Estimates, from a fitted model

For each compound: ML-estimated volume per atom [Å³ per atom]; ML-estimated modulus of rigidity [GPa]; ML-estimated bulk modulus [GPa]; ML-estimated total thermal conductivity [W/m·K]; ML-estimated formation enthalpy [eV/at.]
Cs0.4K0.6HoZnTe3 (Cmcm): 33.9, 13.6, 21.6, 0.82, -1.22
Al3Rh: 15.03, 75, 138, 9.3, -0.67
SrNiH3: 10.00, 47.1, 74, 36.3, -0.46
RbScSe2: 27.2, 26.4, 43.8, 1.99, -1.82
Cs5Y4Ti4O16F (I-4): 17.41, 34.4, 69, 1.13, -3.24
BaAl4I6: 36.6, 7.8, 14.9, 0.82, -0.91
CsCdC3O3N3: 16.68, 10.2, 20.0, 1.43, -0.77
Eu2PO2: 18.50, 41.1, 74, 2.04, -2.74
Gd2Ti4S11 (C2/c): 19.58, 35.2, 72, 1.25, -1.71
NaFeNiF6: 12.36, 29.3, 58, 3.47, -2.55
SbBr13: 34.8, 4.05, 8.3, 0.74, -0.24
Ba0.781Er0.22TiPt2.87 (Pm-3m): 18.73, 55, 137, 8.4, -0.91
Lu2Ga3Ir: 18.39, 62, 118, 12.4, -0.80
Sm6Sb5P3O18: 16.43, 34.2, 78, 2.03, -2.76
GaSb4Te7: 31.1, 18.5, 37.7, 0.66, -0.19
MoTe6O6F30: 15.23, 10.3, 13.4, 1.32, -1.98
KVSF7: 14.87, 9.6, 19.2, 0.98, -2.51
MgCd3H6Cl2O6: 12.12, 18.7, 43.9, 1.86, -1.40
Mn0.75Ni0.25H4Br2O2: 14.45, 10.7, 21.2, 1.43, -1.09
Ba2Bi3PH4F22: 13.47, 16.4, 32.2, 0.70, -2.64
Sr2LiCu3O6: 12.58, 52, 90, 3.36, -1.78
AgLiTe: 22.8, 15.7, 40.3, 0.92, -0.62
BaEu2PtO4.94W0.06: 14.62, 52, 133, 2.90, -2.72
AgIr2O2F3: 12.79, 28.6, 116, 4.38, -1.00
TiSnAu2: 17.88, 26.1, 128, 13.1, -0.37
Gd2O2(SeO4): 13.14, 50, 127, 3.10, -2.65
RbDyCdTe3: 35.3, 12.7, 21.1, 0.76, -1.19
Mn2SnN: 13.47, 53, 97, 8.9, -0.33
H10PdC3N2I2O: 12.83, 6.5, 12.8, 1.48, -0.30
RbW3I7: 36.8, 6.6, 13.9, 0.82, -0.48
Ba3La3P5: 30.0, 27.6, 49.3, 1.24, -1.48
Ce2BN3: 13.61, 69, 142, 4.99, -1.69